Estimated by a model fitted to DFT

surrogate r2SCAN run on 3C-CSi (space group F-43m), diffusion of Si-site Ni via Si vacancies, q=-1 finished: migration barrier = 3.61 eV
surrogate HSE06 run on zinc-blende Si0.5Ge0.5, Si vacancy next to interstitial Na (V_Si–Na_i), ordered alloy finished: pairing energy (V_Si (q = -1) + Na_i (q = +1) ⇌ (V_Si-Na_i) (q = 0), > 0 is attractive) = 0.77 eV
ML-estimated r2SCAN run on fluorite-type CoSi2 (space group Fm-3m), diffusion of Si-site Be via Si vacancies finished: migration barrier = 1.49 eV
surrogate HSE06 run on beta-Ga2O3 (space group C2/m), B replacing Ga next to Mo replacing Ga (B_Ga–Mo_Ga) finished: pairing energy (neutral pair from neutral constituents, > 0 is attractive) = 0.17 eV
estimated HSE06 run on tetragonal SrTiO3 (space group I4/mcm), Ti on Sr's site next to interstitial Fe finished: pairing energy (neutral pair from neutral constituents, > 0 is attractive) = 0.57 eV
ML-estimated HSE06 run on α-Al2O3, Re replacing Al next to the Al vacancy (Re_Al–V_Al) finished: pairing energy (Re_Al (q = +1) + V_Al (q = -3) ⇌ (Re_Al-V_Al) (q = -2), > 0 is attractive) = 1.76 eV
estimated HSE06 run on diamond cubic Si (space group Fd-3m), substitutional Cl next to interstitial O (Cl_Si–O_i) finished: pairing energy (Cl_Si (q = 0) + O_i (q = 0) ⇌ (Cl_Si-O_i) (q = 0), > 0 is attractive) = 0.81 eV
estimated HSE06 run on diamond-cubic Ge (space group Fd-3m), substitutional Pd next to interstitial Li (Pd_Ge–Li_i) (remark: shallow levels aren't counted) finished: acceptor ionization energy (0/−) = 0.4 eV